Machine-learning estimates, not calculations

Formula, Theory, Ideal work of separation [J m⁻²]
cubic FeNi3(110)/body-centered cubic Nb(110) stack, ML-estimated r2SCAN+rVV10, 4.7